{"formula": "cubic MgO₃Zn₂", "sg": "Fm3̄m, cubic", "xc": "ML-DFT-r2SCAN", "Young's modulus [GPa]": 238}
{"formula": "orthorhombic AlCoS₄Zn", "sg": "Cmcm, orthorhombic", "xc": "ML-DFT-r2SCAN", "Young's modulus [GPa]": 106}
{"formula": "EuCrO4", "sg": "I41/a", "xc": "ML-r2SCAN+U", "Young's modulus [GPa]": 113}
{"formula": "monoclinic GaVZr₆", "sg": "Cc, monoclinic", "xc": "ML-DFT-r2SCAN", "Young's modulus [GPa]": 96}
{"formula": "orthorhombic Au₄Ba₃Ga₄", "sg": "Immm, orthorhombic", "xc": "ML-DFT-r2SCAN", "Young's modulus [GPa]": 48.1}
{"formula": "orthorhombic AuN₂S₅Y₈", "sg": "Pmmm, orthorhombic", "xc": "ML-DFT-r2SCAN", "Young's modulus [GPa]": 155}
{"formula": "rhombohedral Sc₄SrZn₃", "sg": "R3̄m, rhombohedral", "xc": "ML-DFT-r2SCAN", "Young's modulus [GPa]": 81}
{"formula": "cubic Nb₆Ni₅O₂₀", "sg": "I4̄3m, cubic", "xc": "ML-DFT-r2SCAN", "Young's modulus [GPa]": 172}
{"formula": "hexagonal Cr₂CuO₄Tm", "sg": "P6̄m2, hexagonal", "xc": "ML-r2SCAN+U", "Young's modulus [GPa]": 155}
{"formula": "Pr2Ni8P", "sg": "Amm2", "xc": "ML-DFT-r2SCAN", "Young's modulus [GPa]": 162}
{"formula": "hexagonal Co₃Pd", "sg": "P6₃/mmc, hexagonal", "xc": "ML-DFT-PBEsol", "Young's modulus [GPa]": 241}
{"formula": "orthorhombic BaCuLaSe₃", "sg": "Cmcm, orthorhombic", "xc": "ML-r2SCAN+rVV10", "Young's modulus [GPa]": 54}